LaTbI3Br3 (P1)
functional: ML-HSE06
electronic permittivity: 3.64

Ni₁₅PdSi₈O₃₂ (C2/m)
functional: ML-r2SCAN+U and HSE06
electronic permittivity: 3.83